Estimated by a model fitted to DFT

zinc-blende ZnSe, Cu_Zn-Mo_Zn pair; ML-HSE06; neutral binding energy 1.27 eV
2H-WS2 (space group P63/mmc), As_S-Co_i pair; ML-estimated HSE06; binding energy for E_F pinned at mid-gap 0.62 eV
wurtzite ZnO (space group P63mc), nearest-neighbour configuration of one I atom in place of a host O atom and C substituting for O; ML-estimated HSE06; energy released by the reaction C_O(+2) + I_O(+1) → C_O–I_O(+3) 0.02 eV
β-Si3N4, Ge occupying one Si site and Sc occupying one Si site on neighbouring sites; ML-HSE06; pair binding energy at total charge -1 -0.06 eV
wurtzite AlN, first-neighbour pair formed by the V_N defect and Cr at an interstitial site; ML-HSE06; binding energy for v_N(+2) + Cr_i(+2) → v_N–Cr_i(+4) -1.14 eV
SiGe, ordered as zinc blende (the real alloy is random), complex of substitutional gold on the germanium sublattice and a carbon interstitial; estimated HSE06; defect-pair binding energy for Au_Ge(-1) + C_i(-1) → Au_Ge–C_i(-2) 1.13 eV
3C-SiC, nearest-neighbour pair of the Ge-on-Si substitution and As occupying one Si site; ML-predicted HSE06; binding energy (positive if they attract) (Fermi level at the conduction band's bottom) -0.05 eV
zinc-blende InP, extra Cr atom between lattice sites with substitutional Si on the In site as its nearest neighbour; surrogate HSE06; binding energy, neutral complex from neutral partners 0.2 eV
CuAu-I ordered InGaAs2 (space group P-4m2), Mg_Ga substitution beside Cl at an As site, an ordered alloy; ML-predicted HSE06; pair binding energy at total charge +1 1.14 eV
monoclinic ZrO2 (space group P21/c), extra, interstitial C atom next to interstitial H; estimated HSE06; binding energy (Fermi level at the conduction band's bottom) 0.22 eV
diamond, Cl atom at an interstitial site beside Ga in place of one C atom; estimated HSE06; fixed-charge binding energy (q = 0) 2.01 eV
θ-Al2O3, P on O's site next to a vacancy of O; ML-HSE06; binding energy when E_F lies at mid-gap 2.26 eV
c-In2O3, nearest-neighbour configuration of a single B atom replacing In and one Fe atom in place of a host In atom; surrogate HSE06; binding energy evaluated at the host's own trapped hole's level 0.1 eV
rutile TiO2, Nb substituting for Ti as a nearest neighbour of the C_O substitutional defect; surrogate HSE06; binding energy with pair and constituents neutral 0.86 eV
monoclinic HfO2 (space group P21/c), single Ca atom replacing Hf in the first coordination shell of one P atom in place of a host Hf atom; ML-HSE06; energy lowering upon pairing, Ca_Hf(0) + P_Hf(+1) → Ca_Hf–P_Hf(+1) 1.07 eV
c-Si, C_i-Ni_i complex; surrogate HSE06; binding energy (positive if they attract) (C_i(0) + Ni_i(0) → C_i–Ni_i(0)) 0.88 eV